Estimates, from a fitted model

# ML-estimated bulk modulus [GPa]; ML-estimated melting point [K]; ML-estimated Debye temperature [K]; ML-estimated energy of formation [eV/atom]
Ag2IrO3 is 133 1244 225 -0.53
SnNb2Sb is 125 1722 258 -0.32
tetragonal Al2SrYb2O7 (I4/mmm) is 175 2134 545 -3.56
Hf3N2 is 223 2984 391 -1.63
Ga0.76Ag2.24 is 97 928 208 -0.05
Bi3SmSe3I3Br3 is 23.6 841 133 -0.84
YLi4Ba2S8 is 42.0 1339 297 -1.73
Ni2N is 203 1263 411 0.06
Cu0.4Sr0.6BrF is 36.3 1004 213 -2.50
Sm0.0288TeTm0.9312 is 63 2047 177 -1.57
La6TeO12 is 134 2368 392 -3.36
Ge3As4 is 46.7 878 276 -0.07
BaBiO2F is 49.8 1363 221 -2.52
cubic LuO (Fm-3m) is 171 2839 344 -3.09
Li2Hg3S4 is 38.8 1005 186 -0.65
Ga3Ir5 is 261 1700 283 -0.30
LaMn0.12Al0.88O3 is 186 2220 553 -3.62
SrRh6 is 170 1861 362 -0.06
PtBr2 is 18.6 677 123 -0.32
SrMg0.4Ga1.6 is 40.3 1098 271 -0.42
hexagonal MgCr2C (P6_3/mmc) is 142 1681 588 -0.10
Cs2Se is 13.8 919 114 -1.32
EuGe5 is 61 898 271 -0.31
orthorhombic PdNF (Pmn2_1) is 56 817 274 -0.43
PH8C2ClO6 (P21/c) is 17.4 417 324 -1.11
In0.75Cr0.25Se is 36.7 1061 182 -0.56
Ca3CsH4F11 is 32.4 691 300 -3.08
Os2As3 is 187 1676 384 -0.23
AlV3N is 187 1933 503 -0.74
PSF is 10.6 388 199 -1.17
Pd4LaP12 is 123 1311 405 -0.54
Ru0.56Ga0.44 is 206 1608 372 -0.29